> what's the room-temperature ML-estimated T_m of CsSn2I5?
636 kelvin
> what's the room-temperature ML-estimated lattice constant a of Tb2CrVO7 [Fd-3m, cubic]?
10.48 Å
> what's the room-temperature ML-estimated band gap of Ge0.07Te0.06Pb0.94Se0.93?
0.21 eV
> what's the room-temperature ML-estimated T_m of AlGe2?
769 kelvin